Compound & Symmetry & Functional & Surface energy [J m⁻²] \\
\hline
Zr$_2$Ga(332) slab & I4/mmm & ML-r²SCAN & 1.8 \\
YSn$_{10}$Ag$_2$(021) slab & Fmmm & ML-r²SCAN & 0.4 \\